Estimates, from a fitted model

ML-estimated forbidden gap [eV]
As2ZnSe4 1.49
Fe2.6602Mn0.1698O4 1.92
Cu2GeSe2.5S0.5 1.05
Ca2BaTeO6 4.18
Y2NiO4 3.39
In0.02Fe1.98O3 2.18
Mn2AlGa5Se11 2.62
Sc3GaO6 5.71
Cs2Si2Se5 2.84
AlTe2 1.45
CrCl2.91Br0.09 2.10
W0.85Ge0.15S2 [P-6m2] 1.85
CsIn0.3W1.7O6 3.50
In0.05Sb0.95TeRh 0.45
Ge0.8Sn0.2S 1.45
GaSbO3 3.49